Compound  Symmetry  Theory  Mean electron effective mass [m_e]
Pr3WO6(LuO3)  P63  ML-DFT (r2SCAN)  4.0
KRbLiLaBr6  P-1  ML-r2SCAN+rVV10  28
ordered Cs$_{0.25}$Rb$_{0.75}$Br$_{0.75}$Cl$_{0.25}$  P2$_{1}$2$_{1}$2$_{1}$  ML-r2SCAN+rVV10  0.40
Sr$_{2}$Li$_{2}$HfSe$_{5}$  C2/m  ML-DFT (r2SCAN)  0.46